Calculated results with some random noise added

| Compound | Space group | Case | Method | Remark | Transition level above valence band (+1/-1) [eV] |
|---|---|---|---|---|---|
| monoclinic HfO2 | P21/c | C on O's site next to Sr on Hf's site | approximate HSE06 | the host may rearrange around C_O–Sr_Hf(+1) | 3.42 |